Estimated by a model fitted to DFT

FeCo(110) (Pm$\bar{3}$m)/titanium disulfide (0001) (P$\bar{3}$m1) stack by estimated r2SCAN+rVV10 (remark: this method failed a lab check: work of separation) → ideal work of separation (W$_{sep}$) 1.99 J/m²
V$_{3}$B$_{2}$(110) (P4/mbm)/RbTbSe$_{2}$(10$\bar{1}$4) (R$\bar{3}$m) stack by estimated r2SCAN+rVV10 (remark: this method failed a lab check: work of separation) → ideal work of separation (W$_{sep}$) 1.81 J/m²
molybdenum dioxide (001) (P4$_{2}$/mnm)/Ti$_{5}$Si$_{4}$(001) (P4$_{1}$2$_{1}$2) stack by estimated r2SCAN+rVV10 → ideal work of separation (W$_{sep}$) 3.7 J/m²
titanium ditelluride (0001) (P$\bar{3}$m1)/SrSn(111) (Cmcm) stack by estimated r2SCAN+rVV10 → ideal work of separation (W$_{sep}$) 0.72 J/m²
hafnium tritelluride (001) (P2$_{1}$/m)/dimolybdenum boride (211) (I4/mcm) stack by estimated r2SCAN+rVV10 → ideal work of separation (W$_{sep}$) 1.86 J/m²
Pnma BaBr2(001) on C2/c Ta2O5(100) by estimated r2SCAN+rVV10 → ideal work of separation (W$_{sep}$) 0.56 J/m²
ScPd$_{3}$(100) (Pm$\bar{3}$m)/tungsten carbide (10$\bar{1}$0) (P$\bar{6}$m2) stack by estimated r2SCAN+rVV10 → ideal work of separation (W$_{sep}$) 4.59 J/m²
palladium(100) (Fm$\bar{3}$m)/zinc selenide (111)A (F$\bar{4}$3m) stack by estimated r2SCAN+rVV10 (remark: this method failed a lab check: work of separation) → ideal work of separation (W$_{sep}$) 1.51 J/m²
molybdenum(111) (Im$\bar{3}$m)/Ti$_{6}$Ge$_{5}$(011) (Ibam) stack by estimated r2SCAN+rVV10 → ideal work of separation (W$_{sep}$) 4.13 J/m²
calcium(001) coating on titanium carbide (110) by estimated r2SCAN+rVV10 (remark: this method has passed no lab check, and failed one on pairs that react) → separation work 2.75 J/m²
technetium(0001) (P6$_{3}$/mmc)/ThIr$_{5}$(0001) (P6/mmm) stack by estimated r2SCAN+rVV10 → ideal work of separation (W$_{sep}$) 5.7 J/m²
BaB$_{2}$Se$_{6}$(001) (Cmce)/zinc silicon arsenide (110) (I$\bar{4}$2d) stack by estimated r2SCAN+rVV10 → ideal work of separation (W$_{sep}$) 0.27 J/m²
cobalt disilicide (110) (Fm$\bar{3}$m)/HfMo$_{2}$(110) (Fd$\bar{3}$m) stack by estimated r2SCAN+rVV10 → ideal work of separation (W$_{sep}$) 5.02 J/m²
niobium nitride (10$\bar{1}$2) (P$\bar{6}$m2)/CuRhO$_{2}$(10$\bar{1}$1) (R$\bar{3}$m) stack by estimated r2SCAN+rVV10 (remark: this method failed a lab check: work of separation) → ideal work of separation (W$_{sep}$) 4.69 J/m²
gold(110) (Fm$\bar{3}$m)/niobium iron antimonide (110) (F$\bar{4}$3m) stack by estimated r2SCAN+rVV10 (remark: this method failed a lab check: work of separation) → ideal work of separation (W$_{sep}$) 2.78 J/m²
Pmmn Ag3Sn(001) on P2/c MgWO4(010) by estimated r2SCAN+rVV10 (remark: this method failed a lab check: work of separation) → ideal work of separation (W$_{sep}$) 0.38 J/m²